# Machine-learning estimates (not simulated directly)

TiN (001)/ZnAl$_2$O$_4$ (001) (spinel type) stack / ML-r2SCAN+rVV10 with HSE06 band edges / electron barrier 1.35 eV
Cu$_3$Au (111)/LaInO$_3$ (001) (orthorhombic perovskite type) stack / ML-r2SCAN+rVV10 with HSE06 band edges / electron barrier 1.77 eV
Au (001)/AlN (10−10) (wurtzite type) stack / ML-r2SCAN+rVV10 with HSE06 band edges / electron barrier 3.43 eV
Sc (0001)/CaO (110) (rock salt type) stack / ML-r2SCAN+rVV10 with HSE06 band edges / electron barrier 1.02 eV